Surrogate-model predictions

Task: estimate the ML-predicted HSE06 result for a single Ga atom replacing Al with a single Sr atom replacing Al as its nearest neighbour in wurtzite AlN (remark: shallow levels aren't counted).
Answer: +2/+1 thermodynamic level (from VBM) 0.1 eV

Q: What does surrogate r2SCAN give for the Te_P-V_P pair in the 0 charge state in GaP (zinc-blende)?
A: The migration barrier is 3.07 eV.

Task: estimate the ML-HSE06 result for a magnesium atom occupying an aluminum site paired with selenium replacing an oxygen atom in alpha-Al2O3 (remark: shallow levels aren't counted).
Answer: E_C − ε(0/-1) 5.45 eV

Q: What does ML-estimated r2SCAN give for Ti atom at an interstitial site carrying total charge +1 in ZrO2 (tetragonal)?
A: The activation energy for migration is 1.89 eV.

Task: estimate the ML-estimated HSE06 result for arsenic substituting for silicon paired with nickel on the silicon site in silicon.
Answer: binding energy (positive if they attract) (As_Si(+1) + Ni_Si(0) → As_Si–Ni_Si(+1)) 0.46 eV

Task: estimate the ML-HSE06 result for an extra, interstitial chromium atom beside a Be_i interstitial in rock-salt MgO.
Answer: binding energy (positive if they attract) (Fermi level at mid-gap) -0.56 eV

Q: What does ML-HSE06 give for the W_Hf-W_Hf complex in monoclinic HfO2?
A: The association energy for W_Hf(-1) + W_Hf(-1) + e⁻ → W_Hf–W_Hf(-3) is 0.33 eV.

Q: What does ML-predicted r2SCAN give for the +1 state of the Na_C–V_C complex in SiC [F-43m] (3C)?
A: The rate-limiting migration barrier is 5.45 eV.

Task: estimate the ML-HSE06 result for the nearest-neighbour pair of Mg substituting for Si and Br on the O sublattice in α-quartz SiO2 [P3221].
Answer: charge-neutral pair binding energy 6.61 eV

Task: estimate the surrogate HSE06 result for a single H interstitial directly beside Re on the Si sublattice in sinoite (Si2N2O) (remark: shallow levels aren't counted).
Answer: transition level above valence band (+3/+2) 0.26 eV

Q: What does ML-HSE06 give for substitutional F on the O site in the first coordination shell of the Hf_i defect in Hf0.5Zr0.5O2 in hafnia's polar orthorhombic form, with Hf and Zr in alternate (001) planes?
A: The stabilization energy of the pair in F_O(+1) + Hf_i(+2) → F_O–Hf_i(+3) is -0.22 eV.

Q: What does ML-HSE06 give for Cl on N's site next to Sn on Ga's site in wurtzite GaN [P63mc] (remark: shallow levels aren't counted)?
A: The energy of the +3/+1 transition below the conduction band bottom is 1.07 eV.